# Approximate values from a learned model

We ran ML-r2SCAN+rVV10 with HSE06 band edges on monolayer GeS on Pb(111) (remark: this method failed a lab check) and found that its Schottky barrier height for electrons is 0.8 eV.
When the NiAl(110)/1L WSe₂ contact is calculated with ML-r2SCAN+rVV10 with HSE06 band edges (remark: this method failed a lab check), the Schottky barrier height for electrons is 0.7 eV.
We ran ML-r2SCAN+rVV10 with HSE06 band edges on the Pt₃Sn(111)/1L antimonene contact (remark: this method failed a lab check) and found that its Schottky barrier height for electrons is 0.8 eV.
When the NiTe₂/1L MoSSe (Se side down) contact is calculated with ML-r2SCAN+rVV10 with HSE06 band edges (remark: this method failed a lab check), the Schottky barrier height for electrons is 1.0 eV.
We ran ML-r2SCAN+rVV10 with HSE06 band edges on the Mg(101̄0)/1L HfSe₂ contact (remark: this method failed a lab check) and found that its Schottky barrier height for electrons is 0.2 eV.
When monolayer BiOI on Mg(0001) is calculated with ML-r2SCAN+rVV10 with HSE06 band edges (remark: this method failed a lab check), the Schottky barrier height for electrons is -0.6 eV.
When the NbN(100)/1L HfS₂ contact is calculated with ML-r2SCAN+rVV10 with HSE06 band edges (remark: this method failed a lab check), the Schottky barrier height for electrons is 0.3 eV.
When monolayer ZrS2 on VN(100) is calculated with ML-r2SCAN+rVV10 with HSE06 band edges (remark: this method failed a lab check), the Schottky barrier height for electrons is 0.3 eV.
We ran ML-r2SCAN+rVV10 with HSE06 band edges on the Ru(112̄0)/1L SnSe₂ contact (remark: this method failed a lab check) and found that its Schottky barrier height for electrons is 0.3 eV.
We ran ML-r2SCAN+rVV10 with HSE06 band edges on the Tl(0001)/1L SnS₂ contact (remark: this method failed a lab check) and found that its Schottky barrier height for electrons is 0.2 eV.
When the Cd(101̄0)/1L SnS contact is calculated with ML-r2SCAN+rVV10 with HSE06 band edges (remark: this method failed a lab check), the Schottky barrier height for electrons is 0.8 eV.
When monolayer GaTe on Td-MoTe2 is calculated with ML-r2SCAN+rVV10 with HSE06 band edges (remark: this method failed a lab check), the Schottky barrier height for electrons is 1.2 eV.
When the Os(0001)/1L SnSe contact is calculated with ML-r2SCAN+rVV10 with HSE06 band edges (remark: this method failed a lab check), the Schottky barrier height for electrons is 0.7 eV.
When the Tl(101̄0)/1L phosphorene contact is calculated with ML-r2SCAN+rVV10 with HSE06 band edges (remark: this method failed a lab check), the Schottky barrier height for electrons is 0.3 eV.
We ran ML-r2SCAN+rVV10 with HSE06 band edges on the In(001)/1L MoSSe (S side down) contact (remark: this method failed a lab check) and found that its Schottky barrier height for electrons is 0.3 eV.
We ran ML-r2SCAN+rVV10 with HSE06 band edges on the Pt(111)/1L PbI₂ contact (remark: this method failed a lab check) and found that its Schottky barrier height for electrons is 0.6 eV.